Estimates for ideal, clean interfaces

## Mo(110) on VSi2(11−21) (C40 structure)
ML-r2SCAN+rVV10 results
remark: this method has passed no lab check, and failed one on pairs that react
interface separation energy: 4.4 J/m²

## Fm-3m HfN(100) on Fm-3m CaO(100)
ML-r2SCAN+rVV10 results
remark: this method failed a lab check: work of separation
work of separation per unit area: 0.7 J/m²

## rhombohedral MgCN2(01-12)/rock-salt LiF(100) interface
ML-r2SCAN+rVV10 results
work of separation per unit area: 0.5 J/m²

## face-centered cubic Ag(110)/rhombohedral Bi2Te2S(0001) interface
ML-r2SCAN+rVV10 results
remark: this method failed a lab check: work of separation
work of separation per unit area: 0.8 J/m²

## bcc Nb(110)/tetragonal Pd4Se(100) interface
ML-r2SCAN+rVV10 results
work of separation per unit area: 4.7 J/m²

## P63/mmc Ti(10-10) on Fm-3m HgPo(110)
ML-r2SCAN+rVV10 results
work of separation per unit area: 2.9 J/m²

## Pa-3 MgSe2(100) on F-43m CdTe(100)
ML-r2SCAN+rVV10 results
work of separation per unit area: 0.6 J/m²

## trigonal ZrS2(0001)/trigonal PtS2(0001) interface
ML-r2SCAN+rVV10 results
work of separation per unit area: 0.4 J/m²